P-3m1 Co2AlSi2(01-11) on I41/amd HfSiO4(100)
functional: ML-r²SCAN+rVV10 with HSE06 band edges
remark: this method failed a lab check
n-type barrier height: 2.26 eV